Surrogate-model predictions for real and hypothetical materials (not first-principles results):

Compound	Space group	Case	Method	Remark	Result
Ba₅Pd₄S	P-4m2, no. 115	-	ML-DFT-HSE06	-	estimated E_gap 0.00 eV
Bi₄SbP₃Se₁₆	P-62m, no. 189	-	ML-r2SCAN+rVV10	-	G 11.1 GPa
Lu₂SnBi₃IO₈	Amm2, no. 38	-	ML-r2SCAN+rVV10	-	conduction-band effective mass 0.34 m₀
V3HfC2 on Si(001)	-	-	ML-r2SCAN with HSE06 band edges	this method failed a lab check	Schottky barrier height for electrons 0.36 eV
Ta₃Al(210) slab	Pm-3n, no. 223	-	ML-DFT-r2SCAN	-	vacuum work function 4.21 eV
Cu₉Mn₃(PO₄)₈(001) slab	P-1, no. 2	-	ML-r2SCAN+U	-	surface energy σ 0.66 J/m2
amorphous Si63Ni24Sr13 oxynitride with 18% N	-	-	ML-DFT-r2SCAN	a learned potential made the glass	form. energy -2.46 eV/atom
HgGa₄As₄Se	R3m, no. 160	-	ML-DD-RSH-CAM with spin-orbit coupling	-	estimated E_gap 0.97 eV
Pt	Im-3m	dilute Al solute	ML-DFT-r2SCAN	-	heat of solution with respect to the pure elemental solute -3.00 eV
CuGe₃	I4/mmm, no. 139	-	ML-DFT-r2SCAN	-	G 29.9 GPa
film of Be (0001) on Cu₆Sn₅ (110)	-	-	ML-r2SCAN+rVV10	this method failed a lab check	ideal work of separation 2.02 J/m2
Zr₃Te (100)/SrY₂O₄ (001) contact	-	-	ML-r2SCAN+rVV10 with HSE06 band edges	this method failed a lab check	Schottky barrier height for electrons 0.80 eV
glassy Ta₁₄.₂Si₁₃.₉Y₃.₅O₆₈.₅	-	-	ML-DFT-r2SCAN	a learned potential made the glass	estimated gap with tail states 3.91 eV
Mg₂ScSbN₄(102) slab	P2₁, no. 4	-	ML-DFT-r2SCAN	-	surface energy σ 1.55 J/m2
Li3ReN3	P21/c	(11-3) surface	ML-DFT-r2SCAN	-	ionization potential 3.71 eV
glassy gallium-silicon-tellurium-selenium (9 at.% Ga, 6 at.% Si, 61 at.% Te and 24 at.% Se)	-	-	an ML model of a learned potential	-	mass density (ρ) 5.08 g/cc
Zn₃CoSe₄O₁₂	P6₃/mmc, no. 194	-	ML-r2SCAN+U+rVV10	-	conduction-band effective mass 10.4 m₀
Y24Bi3Sb9C8	I4/mmm	-	ML-r2SCAN+rVV10	-	G 51 GPa
Sc₃Cu₃Sb₄	I-43d, no. 220	-	ML-DFT-r2SCAN	-	r2SCAN high-frequency relative permittivity 29.7
film of CoSi (100) on Ni₂Si (001)	-	-	ML-r2SCAN+rVV10	this method failed a lab check	ideal work of separation 3.79 J/m2
Ca₃AlP₃(110) slab	Cmcm, no. 63	-	ML-r2SCAN+rVV10	-	ionization potential 3.34 eV
GaN/amorphous Pr₀.₈Sn₀.₂O₁.₃₇N₀.₁₅ interface	-	-	ML-r2SCAN with hybrid band edges	a learned potential made the glass; this method failed a lab check; 4f levels left out	conduction band offset (Pr₀.₈Sn₀.₂O₁.₃₇N₀.₁₅ relative to GaN) 0.71 eV
V₂ReB₂(301) slab	P4/mbm, no. 127	-	ML-DFT-PBEsol	-	surface energy σ 3.75 J/m2
K₃Na₃Re₂H₁₆	R3m, no. 160	-	ML-DD-r2SCANH with spin-orbit coupling	-	estimated E_gap 4.31 eV
melt-quenched amorphous molybdenum-cobalt-silicon-boron (38 at.% Mo, 25 at.% Co, 14 at.% Si and 23 at.% B)	-	-	ML-DFT-r2SCAN	a learned potential made the glass	energy of formation from the elements -0.10 eV/atom
La₃CuN₃	P4/mmm, no. 123	-	ML-DFT-r2SCAN	-	ΔEf -1.23 eV/atom
CdAg₂O₂	I4₁/amd, no. 141	V_O center	ML-r2SCAN with HSE06 band edges	further charges may be stable	(+/0) defect level above the top of the valence band 0.78 eV
glassy Ga₂₁.₇Si₁₃.₆Ta₁.₅O₆₃.₃	-	-	ML-r2SCAN+rVV10	a learned potential made the glass	E-modulus 79 GPa
Sr₄Si₂Ge₃O₁₄	P-1, no. 2	V_Sr migration, ion charge: 2, path: the easiest	ML-HSE06 on a learned potential's paths	-	migration energy barrier 1.45 eV
amorphous Fe83Ga6P8Al3	-	-	ML-DFT-r2SCAN	a learned potential made the glass	energy of formation from the elements -0.01 eV/atom
PdSb–GaAs (110) interface	-	-	ML-DFT-r2SCAN	-	interfacial energy 0.75 J/m2
CuTa₂O₆	P4₂/mnm, no. 136	-	ML-DFT-HSE06	-	static relative permittivity 40.0